- ZrTiGe4O12 (space group R3): ML-r2SCAN+U and HSE06 static dielectric constant 14.4
- Re3Te (space group C2/m), (001) slab: ML-DFT (r2SCAN) adsorption energy of S by r2SCAN 0.24 eV
- amorphous Si0.79Ti0.14Sc0.07O1.68N0.19: ML-hybrid DFT (HSE06) (remark: a learned potential made the glass) predicted gap with tail states 3.79 eV
- C12H8O14Ba2 (space group P-1): ML-r2SCAN+rVV10 bulk modulus 37.3 GPa
- monoclinic Y2GeO5(20-1)/tetragonal CuGaSe2(101) stack: ML-r2SCAN+rVV10 with HSE06 band edges valence offset (film less substrate) -2.97 eV
- HoScO3 (space group P-6): ML-r2SCAN+U and HSE06 electronic permittivity 3.85
- ScSeF (space group P4_2/mmc), (001) slab: ML-DFT (r2SCAN) surface energy 0.52 J/m2
- La6AsP2 (space group P-3m1): ML-DFT (r2SCAN) predicted band gap 0.00 eV
- CaMnTi2O6 (space group R3): ML-r2SCAN+U shear modulus 69 GPa
- SrAg2Au (space group Cmcm): ML-DFT (r2SCAN) resistivity at 300 K 14.1 μΩ cm
- K2LiP (space group P63/mmc): ML-DFT (r2SCAN) formation energy -0.49 eV/atom
- interface of β-(In0.125Ga0.875)2O3 with β-AlIn0.25Ga0.75O3, coherently strained to (001)-oriented β-Al0.75In0.25GaO3: an ML model of a dielectric-dependent hybrid with spin–orbit coupling (remark: this method failed a lab check) electron barrier from the first layer into the second 0.69 eV
- ScThSi (space group P4/nmm), (001) slab: ML-RPBE adsorption energy of N by RPBE -1.72 eV
- NiZrWN4 (space group P4_122): ML-DFT (r2SCAN) bulk modulus 202 GPa
- amorphous Ta0.53Hf0.47O2.1N0.11: ML-r2SCAN+rVV10 (remark: a learned potential made the glass) density 8.65 g/cm³
- amorphous Ga37Si18Te45 (at.%): an ML model of a learned potential density 4.76 g/cm³
- Sr6ZnHf(BO3)6 (space group R-3): ML-r2SCAN, quasi-harmonic to first order mean linear thermal expansion at 300 K by r2SCAN 11.1 10⁻⁶/K
- Mg2NiMoO6 (space group Fm-3m): ML-HSE06, on the structure from r2SCAN+U electronic permittivity 4.97
- interface of Al0.5625Ga0.4375As0.4375Sb0.5625 with InAlAs (In content 62.5%), coherently strained to (110)-oriented In0.5625Ga0.4375As: ML-HSE06 with spin–orbit coupling (remark: this method failed a lab check) hole barrier from the first layer into the second 0.39 eV
- NaLi2AgPb2F12 (space group P2/c): ML-DFT (r2SCAN) hole mass 18.5 m_e
- GeSb4Te7 (space group P-3m1): ML-HSE06, on the structure from r2SCAN electronic permittivity in HSE06 30.9
- Ba12Ag6Sn (space group Im-3): ML-DFT (r2SCAN) formation energy -0.25 eV/atom
- AuGa2 on O-terminated diamond(001): ML-DFT (r2SCAN) interface energy -2.21 J/m²
- Pd3B on CdS(10-10): ML-r2SCAN with HSE06 band edges (remark: this method failed a lab check) electron barrier 0.39 eV
- Sr7HgF16 (space group P4_2/mnm), F monovacancy (VF): ML-hybrid DFT (HSE06) (remark: further charges may be stable) transition level above valence band (+1/0) 4.61 eV
- amorphous (ZrO2)0.775(Al2O3)0.124(HfO2)0.101: ML-r2SCAN+rVV10 (remark: a learned potential made the glass) density 5.51 g/cm³
- Sr3Se2S (space group Cc), (010) slab: ML-r2SCAN+rVV10 ionization potential 4.64 eV
- C17H13NO (space group P-1): ML-r2SCAN+rVV10 electron effective mass 6.0 m_e
- Sc3Co (space group Pmmm): ML-DFT (r2SCAN) shear modulus 31.3 GPa
- ordered In0.5Ga0.5F3 (space group P-6m2): ML-DFT (r2SCAN) predicted band gap 5.26 eV
- B9H28C17NO5 (space group P-1): ML-DFT (r2SCAN) bulk modulus 11.2 GPa
- amorphous (Al2O3)0.681(PbO)0.319: ML-r2SCAN with HSE06's shift (remark: a learned potential made the glass; this method failed a lab check) predicted Tauc gap 4.14 eV